compound & symmetry & method & result \\
\hline
CdTa2N4 & Fd-3m & ML-r²SCAN & Poisson's ratio ν 0.31 \\
Cu2ThS4 & Imma & ML-r²SCAN & minimum unscreened plasma frequency 1.1 eV \\
triclinic C14H12O3 & #2 & ML-r2SCAN with spin–orbit coupling & linear-in-k valence-band spin-splitting parameter 0.000 eV Å \\
tetragonal SeAl2 & #140 & ML-r²SCAN & position of the reflectivity dip 494 nm \\
orthorhombic SnHf5Sr23O36 & #51 & ML-r2SCAN with spin–orbit coupling & linear-in-k valence-band spin-splitting parameter 0.000 eV Å \\
monoclinic RuSrBa & #12 & ML-r2SCAN+rVV10 & K/μ 2.0 \\
orthorhombic Lu3B5O12 & #53 & ML-r2SCAN shifted to the HSE06 gap & optical anisotropy Δn (589 nm) 0.023 \\
cubic Gd3B5O12 & #230 & ML-r²SCAN & vibrational Helmholtz free energy at 50 K 102 meV per atom \\